Machine-learning estimates for real and hypothetical materials (not calculations).

MgHg$_{15}$Cd$_{16}$O$_{32}$ [No. 12] (calculated at 300 K) was studied in ML-DFT (r2SCAN), where its lattice thermal conductivity κ$_{l}$ in the absence of isotopic disorder equals 4.4 W m-1 K-1.